Approximate values: calculated results with some random noise added.

Approximate HSE06 (VASP, unrelaxed) predicts the ΔE$_{seg}$ (bulk reference) for S for Si in the film (site 1, with 3 Ge and 1 Si as neighbours) at a contact of amorphous Ti0.50(Si,Ge)0.50 on Si0.5Ge0.5, wide sample 1 to be -2.21 eV.
This section concerns a-Ti$_{0.50}$Si$_{0.50}$/Si contact sample #3 with Si-site S in the film (site #5, neighbors 8 × Ti, 1 × Si), whose ΔE$_{seg}$ (bulk reference) in approximate HSE06 + spin-orbit coupling is about -3.36 eV.
The approximate r2SCAN (VASP, relaxed) ΔE$_{seg}$ (bulk reference) for substitutional Se on Si site 1 (3 Ge and 1 Si neighbours) in plane 2 of the a-Ti$_{0.50}$(Si,Ge)0.50/Si$_{0.5}$Ge$_{0.5}$ contact (wide sample 1) is about -1.64 eV.
The ΔE$_{seg}$ (bulk reference) that approximate HSE06 + spin-orbit coupling assigns to indium replacing silicon at site 3 (surrounded by 1 Mo and 4 Si) in atomic plane 2 of sample 1 of an amorphous Mo$_{0.33}$Si$_{0.67}$ contact on silicon is about -2.17 eV.
The table lists the approximate r2SCAN (VASP, relaxed) ΔE$_{seg}$ (bulk reference) for Al at void site 1 (no neighbors) in the film of an a-Ti$_{0.50}$(Si,Ge)0.50/Si$_{0.5}$Ge$_{0.5}$ contact (sample 17) as -1.24 eV.
Based on approximate HSE06 + spin-orbit coupling, the ΔE$_{seg}$ (bulk reference) for arsenic replacing silicon at site 1 (surrounded by 2 Ge and 2 Si) in atomic layer 3 of sample 1 of an amorphous Ti$_{0.50}$(Si,Ge)0.50 contact on Si$_{0.5}$Ge$_{0.5}$ is estimated at about -0.44 eV.
This section concerns the B-doped a-Ni$_{0.50}$Si$_{0.50}$/Si contact (sample 4, dopant on Si site 1 in plane 2, with 4 Si neighbors), whose ΔE$_{seg}$ (bulk reference) in approximate HSE06 + spin-orbit coupling is -0.25 eV.
With approximate HSE06 (VASP, unrelaxed), the ΔE$_{seg}$ (bulk reference) for the Sb-doped a-Co$_{0.50}$Si$_{0.50}$/Si contact (sample 2, dopant on Si site 1 in plane 3, with 4 Si neighbors) is -0.93 eV.
